# Estimates from a network trained on simulations for materials that may not exist (not calculations)

compound & functional & remark & hole barrier from the first layer into the second [eV] \\
\hline
junction between aluminum antimonide and In0.125Al0.875As0.25Sb0.75, strained to In0.875Al0.125As (001) & ML-HSE06 + spin-orbit coupling & this method failed a lab check & 0.11 \\